Surrogate-model predictions for known or invented materials (not first-principles results):

According to ML-r²SCAN, Fe5Al6 (space group Immm) has a mean linear CTE at 300 K of 11.1 ppm/°C.
According to ML-r²SCAN, quasi-harmonic to first order, DyTm$_7$Tl$_4$Se$_4$ (space group P-1) has a r²SCAN orientation-averaged coefficient of linear thermal expansion at 300 K of 12.7 ppm/°C.